Ta0.6Ba0.4P0.83 / ML-estimated second-order elastic constant C11 / 140 GPa